Surrogate-model predictions

With ML-predicted r2SCAN+rVV10, we obtain for the monoclinic molybdenum ditelluride (001)/rhombohedral PdCoO2(01-12) interface a work of separation of 0.7 J/m².

Calculations on the tetragonal MnPd(001)/cubic TmMg(110) interface with ML-predicted r2SCAN+rVV10 yield a work of separation of 2.8 J/m².

Calculations on the hexagonal manganese antimonide (10-10)/cubic niobium-germanium(110) interface with ML-predicted r2SCAN+rVV10 yield a work of separation of 2.9 J/m².

With ML-predicted r2SCAN+rVV10, we obtain for the CsCl-type HoRh(111)/hexagonal tantalum disilicide (0001) interface a work of separation of 4 J/m².

With ML-predicted r2SCAN+rVV10, we obtain for the trigonal MgO2H2(0001)/orthorhombic perovskite barium metaplumbate (110) interface a work of separation of 0.7 J/m².

Calculations on the calcium(111)/baddeleyite-type hafnium oxide (001) interface with ML-predicted r2SCAN+rVV10 (remark: this method failed a lab check: a work of adhesion's change between two substrates) yield a work of separation of 1.7 J/m².

Calculations on Cmcm Zr3AlN(021) on Pm-3m TbMg(100) with ML-predicted r2SCAN+rVV10 yield a work of separation of 2.7 J/m².

Calculations on I-42m Cu2HgSiTe4(001) on P63mc KSnAs(10-10) with ML-predicted r2SCAN+rVV10 yield a work of separation of 0.6 J/m².

Calculations on the tetragonal SrGa4(101)/cubic Sc3InN(100) interface with ML-predicted r2SCAN+rVV10 yield a work of separation of 2.2 J/m².

With ML-predicted r2SCAN+rVV10, we obtain for Ni(001) on TiSi-ended Ti5Si3(10−11) (Mn5Si3 structure) (remark: this method has passed no lab check, and failed one on pairs that react) a work of separation of 4.4 J/m².

Calculations on the tetragonal silver hexafluorotantalate (001)/zircon-type yttrium orthovanadate (110) interface with ML-predicted r2SCAN+rVV10 yield a work of separation of 0.5 J/m².

With ML-predicted r2SCAN+rVV10, we obtain for Fm-3m CoSi2(111) on P63/mmc Sr(0001) a work of separation of 2.1 J/m².

Calculations on the B2 PrCd(111)/wurtzite-derived Zn2PN3(100) interface with ML-predicted r2SCAN+rVV10 (remark: this method failed a lab check: work of separation) yield a work of separation of 1.9 J/m².

With ML-predicted r2SCAN+rVV10, we obtain for the tetragonal iron platinum (001)/hexagonal hafnium diboride (11-20) interface a work of separation of 4.6 J/m².

Calculations on the orthorhombic LaRh(010)/α-CaF2(110) interface with ML-predicted r2SCAN+rVV10 (remark: this method failed a lab check: work of separation) yield a work of separation of 1 J/m².

With ML-predicted r2SCAN+rVV10, we obtain for Pm-3m NiAl(110) on P6/mmm HfB2(11-20) a work of separation of 3.6 J/m².

With ML-predicted r2SCAN+rVV10, we obtain for the monoclinic molybdenum dioxide (10-1)/hexagonal chromium aluminum carbide (0001) interface a work of separation of 3.6 J/m².

With ML-predicted r2SCAN+rVV10, we obtain for the palladium(001)/pentatungsten trisilicide (101) interface (remark: this method has passed no lab check, and failed one on pairs that react) a work of separation of 4.5 J/m².

With ML-predicted r2SCAN+rVV10, we obtain for Fm-3m Co2MnGa(100) on I-4 Cu2ZnSnSe4(100) (remark: this method failed a lab check: work of separation) a work of separation of 2.5 J/m².

With ML-predicted r2SCAN+rVV10, we obtain for the hexagonal Hf5Al3N(0001)/trigonal nickel ditelluride (0001) interface a work of separation of 2.3 J/m².

Calculations on I4/mmm Li2CN2(101) on R-3m MgCN2(11-20) with ML-predicted r2SCAN+rVV10 yield a work of separation of 0.7 J/m².

Calculations on the rhombohedral aluminum fluoride (10-14)/cubic thallium bromide (110) interface with ML-predicted r2SCAN+rVV10 yield a work of separation of 0.5 J/m².

With ML-predicted r2SCAN+rVV10, we obtain for the cubic cadmium fluoride (111)/hexagonal ScAl3C3(0001) interface a work of separation of 1.7 J/m².

With ML-predicted r2SCAN+rVV10, we obtain for the cubic lanthanum(100)/silica(100) [I-42d] interface (remark: this method failed a lab check: work of separation) a work of separation of 2.9 J/m².